Machine-learning estimates, not calculations

estimated HSE06 predicts that Te on O's site next to Y on Hf's site in monoclinic HfO2 [P21/c] has a binding energy (positive if they attract) (Fermi level at the conduction band's bottom) of 0.16 eV. surrogate r2SCAN gives aluminum-vacancy-assisted migration of aluminum-site cadmium in alumina [C2/m, monoclinic] (θ-phase, q=-4) a migration barrier of 2.51 eV.